Neural-network predictions for possibly hypothetical materials.

We ran ML-DFT-r2SCAN on GeVO₂ (Pmc2₁, No. 26) and found that its formation energy is -1.81 eV/atom.
We ran ML-r2SCAN, from the Fermi surface on Fe₁₆Pt₆Ge₇ (Fm3̄m, No. 225) and found that its mean plasma frequency is 2.85 eV.
We ran ML-r2SCAN+rVV10 on the TiN (001)/ZnWO₄ (010) (wolframite structure) interface (remark: this method failed a lab check) and found that its work of separation is 1.10 J/m².
We ran ML-DFT-r2SCAN on the Rh_Si + Si_Rh antisite pair in Rh₄Si₃ (Pnma, No. 62) (charge: 0) and found that its energy to exchange two nearby atoms is 2.64 eV.
When a (1 1 0)-oriented YCaSbTe surface (P4/mmm, No. 123) is calculated with ML-DFT-r2SCAN, the work function is 3.65 eV.
We ran ML-DFT-r2SCAN on a neutral vacancy on the O sublattice in TiSi₂O₆ (Pnnm, No. 58) (O-rich) and found that its formation energy is 5.46 eV.
When AuYBaSe₃ (Cmcm, No. 63) is calculated with ML-DFT-HSE06, the estimated band gap is 1.99 eV.
When HfS (P4/nmm) is calculated with ML-r2SCAN+D4, from the Fermi surface, the mean plasma frequency is 4.91 eV.
When CoAsHgS₄ (Imma, No. 74) is calculated with ML-DFT-r2SCAN, the formation energy is -0.23 eV/atom.
When Al₁₆Ti₃Sr₂Ba₃ (R3m, No. 160) is calculated with ML-DFT-r2SCAN, the formation energy is -0.28 eV/atom.
When a (0 0 1)-oriented Te₃SO₁₂ surface (P1̄, No. 2) (from the bulk band edges) is calculated with ML-DFT-HSE06, the ionization potential is 9.41 eV.
We ran ML-r2SCAN+rVV10 on glassy Si₇₀N₃₀ (2.250 g/cm3) (remark: a learned potential made the glass) and found that its Young's modulus is 126 GPa.
We ran ML-r2SCAN0 on LuLaB₂O₆ (R3̄, No. 148) and found that its electronic permittivity is 3.07.
We ran ML-DFT-r2SCAN on PdTa₂Ti₂ (I4/mmm, No. 139) and found that its bulk modulus is 171 GPa.
When Ga₂In₂Se₃S₃ (Cc, No. 9) is calculated with ML-DFT-r2SCAN, the electronic permittivity by r2SCAN is 6.02.
When glassy (Nb₂O₅)₀.₈(K₂O)₀.₂ is calculated with ML-r2SCAN+rVV10 (remark: a learned potential made the glass), the density is 4.04 g/cm³.
When a (3 1 0)-oriented Y₃GeN surface (P4/mbm, No. 127) is calculated with ML-DFT-PBEsol, the work function is 2.86 eV.
We ran ML-DFT-r2SCAN on the (100) surface of Sr2Cu2Sn (Immm) and found that its work function is 2.12 eV.
We ran ML-r2SCAN with HSE06 band edges on Ni at the Cu position in AlCuO₂ (R3̄m, No. 166) (remark: further charges may be stable) and found that its transition level above valence band (0/-1) is 2.72 eV.
We ran ML-DFT-r2SCAN on Pt₆InZn₆LaCa₈ (P1, No. 1) and found that its plasma frequency is 2.77 eV.
When a (1 0 0)-oriented Ru₃Ti surface (Pm3̄m, No. 221) is calculated with ML-RPBE, the adsorption energy of O by RPBE is -1.08 eV.
When the (001) surface of Ce2PdGa12 (P4/nbm) is calculated with ML-RPBE, the adsorption energy of NH by RPBE is -0.12 eV.
We ran ML-DFT-r2SCAN on Sn₁₁Co₁₆In₄Ti₃₃ (C2, No. 5) and found that its formation energy is -0.33 eV/atom.
We ran ML-DFT-HSE06 on Cl at the O position in TaBiCa₂O₆ (P2₁/m, No. 11) (remark: further charges may be stable) and found that its transition level above valence band (+1/0) is 2.87 eV.
We ran ML-HSE06+D3 on In₇TlAs₈S₃₂ (P2, No. 3) and found that its estimated band gap is 2.42 eV.
When Sr3Ti12C2N4 (Cmcm) is calculated with ML-DFT-r2SCAN, the plasma energy in r2SCAN is 2.20 eV.
When glassy Ga₁₈Te₃₄S₄₈ is calculated with ML-r2SCAN with HSE06's shift (remark: a learned potential made the glass; this method failed a lab check), the estimated Tauc gap is 0.77 eV.
We ran ML-RPBE on a (1 0 0)-oriented GaNiS surface (P2₁3, No. 198) and found that its adsorption energy of N by RPBE is 1.42 eV.
When Co on V's site in VS(PS4) (P4/n) (in the growth that favours it most) is calculated with ML-r2SCAN+rVV10 with HSE06 band edges (remark: further charges may be stable), the formation energy with Fermi level in mid gap is 1.45 eV.
When Cr₂XeF₁₀ (P1̄, No. 2) is calculated with ML-r2SCAN+U, the bulk modulus is 17.1 GPa.
We ran ML-DFT-r2SCAN on Mn5As2Ga (I4/mcm) and found that its bulk modulus is 77 GPa.
We ran ML-DFT-r2SCAN on a (1 1 0)-oriented TaAsO₅ surface (Ama2, No. 40) (from the bulk band edges) and found that its ionization potential is 9.37 eV.